These calculated values have been blurred a little, so none is exact

formula	symmetry	system	theory	remark	result
beta-Si3N4	P63/m	complex of substitutional C on the Si sublattice and a vacancy on the N site	approximate HSE06	C_Si–v_N can rearrange into a lower defect	-1/-2 level below the conduction band minimum 2.22 eV
monoclinic ZrO2	P21/c	complex of substitutional Mg on the Zr sublattice and Y on the Zr site	approximate HSE06	-	transition level below conduction band (0/-1) 3.68 eV
rhombohedral LaAlO3	R-3c	H at an interstitial site next to the Al vacancy	approximate HSE06	the host may rearrange around v_Al–H_i(0)	charge transition level (0/-2) below the conduction band minimum 4.17 eV
silicon	-	nearest-neighbor pair of a vacant Si site and Al substituting for Si	approximate HSE06	-	depth of the -1/-2 level below the CBM 0.32 eV
α-quartz SiO2	-	phosphorus in place of one silicon atom	approximate HSE06	-	CBM-referenced depth of ε(+1/-1) 2.18 eV
hexagonal La2O3	P-3m1	Sr on the La sublattice immediately neighbouring substitutional Al on the La site	approximate HSE06	-	distance of the 0/-1 level below the conduction band 4.47 eV
4H-silicon carbide	-	substitutional vanadium impurity at the silicon site neighboring a substitutional arsenic impurity at the silicon site	approximate hybrid DFT (HSE06)	-	E_CBM - E(1+/0) 1.62 eV
m-HfO2	-	substitutional Sr on the Hf sublattice beside N substituting for O	approximate HSE06	-	-1/-3 transition level relative to the CBM (downward) 3.02 eV
β-Ga2O3	-	one Fe atom in place of a host Ga atom next to S at a site normally held by O	approximate HSE06	-	+2/0 transition level relative to the CBM (downward) 2.08 eV
rutile GeO2	P42/mnm	Sb on Ge's site next to a vacancy of Ge	approximate HSE06	the host may rearrange around Sb_Ge–v_Ge(+3); a lower state of Sb_Ge–v_Ge(+3) may be missing; the host may rearrange around Sb_Ge–v_Ge(+1)	E_C − ε(+3/+1) 3.19 eV
hexagonal GaN	-	interstitial hydrogen	approximate HSE06	-	ε(+1/-1) measured down from the conduction band edge 0.47 eV
Hf0.5Zr0.5O2 in hafnia's polar orthorhombic form, with Hf and Zr in alternate (001) planes	-	one N atom in place of a host O atom in the first coordination shell of C at a site normally held by O	approximate HSE06	the host may rearrange around C_O–N_O(+7); C_O–N_O(+7) may not be converged; C_O–N_O(+5) may not be converged; a level of C_O–N_O may be missing	+7/+5 level below the conduction band minimum 5.3 eV
hafnon, HfSiO4	-	La on Hf's site next to Y on Hf's site	approximate HSE06	a lower state of La_Hf–Y_Hf(+1) may be missing	depth of the +1/0 level below the CBM 7.4 eV